1. K3LuSi2O7 (space group P63/mmc, No. 194): ML-DFT (r2SCAN) ionic permittivity 6
2. KInO2 (space group P21, No. 4): ML-r2SCAN+U and HSE06 ionic permittivity 5
3. Rb3AuO2 (space group P42/mnm, No. 136): ML-DFT (r2SCAN) ionic permittivity 5
4. Zn4Te3Se (space group R3m): ML-r2SCAN and r2SCAN+rVV10 ionic permittivity 2.7
5. YAgSeO (space group R-3m): ML-r2SCAN and r2SCAN+rVV10 ionic permittivity 12
6. Y2Nb2Tl2SO10 (space group P21): ML-r2SCAN and HSE06 ionic permittivity 27
7. CrVCoO4 (space group C2/c, No. 15): ML-r2SCAN+U and HSE06 ionic permittivity 7
8. TlAl2(SeH)6Cl (space group P63/mcm, No. 193): ML-r2SCAN and r2SCAN+rVV10 ionic permittivity 4.0
9. RbBaF3 (space group P-1, No. 2): ML-DFT (r2SCAN) ionic permittivity 6
10. Cu2ZnSiTe2Se2 (space group Fmm2): ML-DFT (r2SCAN) ionic permittivity 2.2
11. Sb2Te2Se (space group R-3m, No. 166): ML-r2SCAN and r2SCAN+rVV10 ionic permittivity 77
12. Na3LaAs2 (space group P-3m1, No. 164): ML-DFT (r2SCAN) ionic permittivity 14